Rough figures, taken from calculations and perturbed at random

1. sapphire (aluminum oxide), Si_Al–La_Al complex: approximate HSE06 transition level below conduction band (+2/+1) 7.37 eV
2. rhombohedral LaAlO3 [R-3c], Hf on Al's site next to N on O's site: approximate HSE06 binding energy (positive if they attract) (Hf_Al(+1) + N_O(+1) → Hf_Al–N_O(+2)) -0.36 eV
3. HfZrO4 (HZO) [No. 7], La_Hf–Ga_Hf complex, ordered arrangement of the alloy atoms: approximate HSE06 (remark: the host may rearrange around Ga_Hf–La_Hf(+1); a lower state of Ga_Hf–La_Hf(+1) may be missing; the host may rearrange around Ga_Hf–La_Hf(0)) transition level above valence band (+1/0) 0.36 eV
4. beta-Si3N4 [P63/m], O on N's site next to a vacancy of N: approximate HSE06 (remark: the host may rearrange around O_N–v_N(-4); O_N–v_N(-4) may not be converged; the host may rearrange around O_N(-3); some electrons of O_N(-3) may be the host's own) binding energy (positive if they attract) (Fermi level at the conduction band's bottom) 0.09 eV
5. zircon-type hafnium silicate, Si_Hf–F_O complex: approximate HSE06 binding energy (positive if they attract) (between neutral defects) 2.75 eV
6. 2H-molybdenum disulphide [No. 194], O_S–F_S complex: approximate HSE06 transition level above valence band (0/-1) 2.09 eV
7. rhombohedral lithium tantalate, interstitial La (La_i) diffusion, triply positive: approximate r²SCAN migration barrier (within the (0 0 1) plane) 5.04 eV
8. beta-gallium(III) oxide [No. 12], Li_Ga–Hf_Ga complex: approximate HSE06 binding energy (positive if they attract) (Hf_Ga(+1) + Li_Ga(+1) → Hf_Ga–Li_Ga(+2)) 0.02 eV
9. hexagonal boron nitride, H_i–Mg_B complex: approximate HSE06 binding energy (positive if they attract) (Mg_B(-1) + H_i(-1) → Mg_B–H_i(-2)) -0.59 eV
10. monoclinic hafnia, Y_Hf–Ba_Hf complex: approximate HSE06 binding energy (positive if they attract) (Fermi level at mid-gap) -0.62 eV
11. TiO2 [I41/amd], vanadium migration by the interstitial mechanism, anatase, charge +5: approximate r²SCAN migration barrier (in all three dimensions) 1.55 eV
12. BeO [P63mc], Si migration by the interstitial mechanism, wurtzite, charge 0: approximate r²SCAN (remark: The test that the top is a first-order saddle didn't settle) migration barrier (within the (0 0 1) plane) 0.69 eV